Estimates for ideal, clean interfaces

{"formula": "cubic Mo₃Ge(111)/hexagonal close-packed Os(0001)", "xc": "ML-estimated r2SCAN+rVV10", "work of separation [J/m²]": 5.22}
{"formula": "tetragonal AgInSe₂(101)/rhombohedral RbErO₂(0001)", "xc": "ML-estimated r2SCAN+rVV10", "work of separation [J/m²]": 0.35}
{"formula": "hexagonal Ru(0001)/orthorhombic InGaN₂(010) [wurtzite (10-10)]", "xc": "ML-estimated r2SCAN+rVV10", "remark": "this method failed a lab check: work of separation", "work of separation [J/m²]": 2.59}
{"formula": "Fm-3m Mg2Sn(110) on Pnma ThSe2(100)", "xc": "ML-estimated r2SCAN+rVV10", "work of separation [J/m²]": 0.7}
{"formula": "tetragonal Hf₃Si₂(110)/face-centered cubic Pd(111)", "xc": "ML-estimated r2SCAN+rVV10", "work of separation [J/m²]": 5.42}
{"formula": "Ba(110)/La₂O₃(0001) (A-type sesquioxide structure) interface", "xc": "ML-estimated r2SCAN+rVV10", "remark": "this method failed a lab check: a work of adhesion's change between two substrates", "work of separation [J/m²]": 0.77}
{"formula": "hexagonal WB₂(0001)/hexagonal YSi₂(101̄1)", "xc": "ML-estimated r2SCAN+rVV10", "work of separation [J/m²]": 3.93}
{"formula": "β-Co(100)/4H-CdBr₂(0001) [4H polytype]", "xc": "ML-estimated r2SCAN+rVV10", "remark": "this method failed a lab check: work of separation", "work of separation [J/m²]": 0.42}
{"formula": "cubic TaN(100)/3C-Ag(110)", "xc": "ML-estimated r2SCAN+rVV10", "work of separation [J/m²]": 1.6}
{"formula": "cubic Mo₃Si(110)/ReO3-type UO₃(110)", "xc": "ML-estimated r2SCAN+rVV10", "remark": "this method failed a lab check: work of separation", "work of separation [J/m²]": 2.52}
{"formula": "hexagonal Re(101̄1)/tetragonal BaCu₂O₂(100)", "xc": "ML-estimated r2SCAN+rVV10", "remark": "this method failed a lab check: work of separation", "work of separation [J/m²]": 2.11}
{"formula": "hexagonal Zr₅Si₃(101̄1)/trigonal SnS₂(0001)", "xc": "ML-estimated r2SCAN+rVV10", "remark": "this method failed a lab check: work of separation", "work of separation [J/m²]": 3.16}
{"formula": "CsCl-type YAg(110)/tetragonal MgF₂(110)", "xc": "ML-estimated r2SCAN+rVV10", "remark": "this method failed a lab check: work of separation", "work of separation [J/m²]": 0.93}
{"formula": "rhombohedral perovskite LaCuO₃(112̄0)/hexagonal Ru₇B₃(112̄0)", "xc": "ML-estimated r2SCAN+rVV10", "work of separation [J/m²]": 3.47}
{"formula": "L12 Ni₃Si(111)/zinc-blende BN(111)A", "xc": "ML-estimated r2SCAN+rVV10", "remark": "this method failed a lab check: work of separation", "work of separation [J/m²]": 3.64}
{"formula": "scheelite ZrGeO₄(112)/trigonal Hf₂N₂S(0001)", "xc": "ML-estimated r2SCAN+rVV10", "work of separation [J/m²]": 2.67}
{"formula": "α-Co₂Si(101)/3C-Ag(100)", "xc": "ML-estimated r2SCAN+rVV10", "work of separation [J/m²]": 2.62}
{"formula": "NaCl-type InTe(110)/tetragonal AgInSe₂(101)", "xc": "ML-estimated r2SCAN+rVV10", "remark": "this method failed a lab check: work of separation", "work of separation [J/m²]": 0.5}
{"formula": "tetragonal NbAs(103)/cubic PrH₂(111)", "xc": "ML-estimated r2SCAN+rVV10", "work of separation [J/m²]": 1.78}
{"formula": "F-43m GaSb(111)B on Fm-3m GeTe(111)", "xc": "ML-estimated r2SCAN+rVV10", "work of separation [J/m²]": 0.82}
{"formula": "P4/nmm Ba2OTe(001) on Fm-3m KCl(100)", "xc": "ML-estimated r2SCAN+rVV10", "work of separation [J/m²]": 0.22}
{"formula": "orthorhombic WTe₂(001)/tetragonal Ni₂B(101)", "xc": "ML-estimated r2SCAN+rVV10", "work of separation [J/m²]": 1.1}
{"formula": "trigonal SrMg₂N₂(0001)/rhombohedral RbErO₂(0001)", "xc": "ML-estimated r2SCAN+rVV10", "work of separation [J/m²]": 0.22}
{"formula": "hexagonal PdTe(0001)/cubic SrCl₂(111)", "xc": "ML-estimated r2SCAN+rVV10", "remark": "this method failed a lab check: work of separation", "work of separation [J/m²]": 0.38}
{"formula": "I4/mcm Mo5Si3(101) on P6/mmm YGa2(10-11)", "xc": "ML-estimated r2SCAN+rVV10", "work of separation [J/m²]": 2.9}
{"formula": "rhombohedral Sb₂TeSe₂(0001)/cubic ThO₂(111)", "xc": "ML-estimated r2SCAN+rVV10", "work of separation [J/m²]": 0.43}
{"formula": "cubic Li₂S(110)/cubic MgAl₂O₄(110)", "xc": "ML-estimated r2SCAN+rVV10", "work of separation [J/m²]": 1.26}
{"formula": "cubic AcH₂(111)/cubic Cs₂PbCl₆(111)", "xc": "ML-estimated r2SCAN+rVV10", "remark": "this method failed a lab check: work of separation", "work of separation [J/m²]": 2.61}
{"formula": "orthorhombic FeAl₆(001)/triclinic Te₃SeO₈(001)", "xc": "ML-estimated r2SCAN+rVV10", "remark": "this method failed a lab check: work of separation", "work of separation [J/m²]": 1.18}
{"formula": "face-centered cubic Rh(100)/rhombohedral Th₃N₄(0001)", "xc": "ML-estimated r2SCAN+rVV10", "remark": "this method failed a lab check: work of separation", "work of separation [J/m²]": 2.51}
{"formula": "monoclinic Ta₂Se₃(101̄)/monoclinic HgCdO₂(100)", "xc": "ML-estimated r2SCAN+rVV10", "remark": "this method failed a lab check: work of separation", "work of separation [J/m²]": 0.71}
{"formula": "Fm-3m Th(111) on R-3m KLaO2(0001)", "xc": "ML-estimated r2SCAN+rVV10", "remark": "this method failed a lab check: work of separation", "work of separation [J/m²]": 0.28}